Values estimated by a neural network for known or invented materials (not simulated directly).

[ML-HSE06] BaCs₄F₁₂Ni₃ in No. 166: predicted E_gap = 6.32 eV
[ML-r2SCAN+rVV10] melt-quenched amorphous Al-H-N (20 at.% H and 4 at.% N, balance Al, 2.265 g/cc) (remark: a learned potential made the glass): ΔE_f = 0.01 eV per atom
[ML-r2SCAN+rVV10 with HSE06 band edges] zirconium silicon selenide contact to palladium disulfide monolayer (remark: this method failed a lab check): Schottky barrier Φ_n = 0.92 eV
[ML-r2SCAN] Al₂Co₃Ga₂Pd₂Sr₂ in No. 1, V_Co[0], Co-rich growth conditions: formation energy = 0.37 eV
[ML-r2SCAN] Mo3Os on O-terminated diamond(110): γ_int = -0.49 J/m^2
[ML-r2SCAN+rVV10] melt-quenched amorphous S-B-Te (34 at.% B and 28 at.% Te, balance S) (remark: a learned potential made the glass): Young's modulus = 23.7 GPa
[ML-r2SCAN] LuFeBC in Pm, (001) surface: work function = 3.34 eV
[ML-r2SCAN with HSE06 band edges] Se₂SrTeTl₄ in No. 140, V_Se, growth conditions most conducive to defect formation (remark: further charges may be stable): energy of defect formation with the Fermi level at the gap centre = 1.09 eV
[ML-RPBE] CeNi3Cu2 in P6/mmm, (0001) surface: surface energy = 1.45 J/m^2
[ML-r2SCAN] melt-quenched amorphous Si₂₀.₈La₁₄.₄Al₂.₆O₅₂.₂N₉.₉ (remark: a learned potential made the glass): static dielectric constant = 13.1
[ML-r2SCAN+rVV10] half-Heusler HoAuSn(110) grown on hexagonal aluminum nitride (101̄0) (remark: this method failed a lab check): separation work = 1.86 J/m^2
[ML-r2SCAN+rVV10 with HSE06 band edges] tetragonal molybdenum disilicide (101)/tetragonal strontium orthotitanate (110) contact (remark: this method failed a lab check): Schottky barrier Φ_n = 0.06 eV
[ML-r2SCAN] Ca₂O₇Si₂Sr in No. 113, (100)-oriented surface, from the bulk band edges: VBM depth below vacuum = 7.10 eV
[ML-r2SCAN] CuGaIn₂Pt₂Y in No. 2: shear modulus = 35.1 GPa
[ML-r2SCAN+rVV10] amorphous Hf60Nb34Y6 oxide (remark: a learned potential made the glass): Young's modulus = 120 GPa
[ML-r2SCAN+D3] melt-quenched amorphous Se-Te (6 at.% Te, balance Se) (remark: a learned potential made the glass): formation energy E_f = 0.09 eV per atom
[ML-r2SCAN with HSE06 band edges] MgEr on AlN(10-10) (remark: this method failed a lab check; 4f levels left out): Schottky barrier Φ_n = 2.47 eV
[ML-r2SCAN+U] GaFe2RhF12 in R-3: electron band mass = 12.2 m0
[ML-r2SCAN] Ag₂F₆Rh in No. 14: bulk modulus B = 29.4 GPa
[ML-r2SCAN] AgAsF4 in I41/amd, (110) surface, from the bulk band edges: VBM depth below vacuum = 6.74 eV
[ML-r2SCAN] CaCoSi₃ in No. 107, (110)-oriented surface: work function = 3.98 eV
[an ML model of the study of a defect (r2SCAN+rVV10, against HSE06's band edges)] Sn2O3 in R-3, interstitial H (remark: further charges may be stable): E_form (mid-gap Fermi level, growth conditions favoring the defect) = 1.55 eV
[ML-r2SCAN+U] NdO₁₁P₃Si in No. 167: shear modulus = 55 GPa
[ML-r2SCAN+rVV10] Ba2SF2 in I4/mmm: ΔH_f = -3.49 eV per atom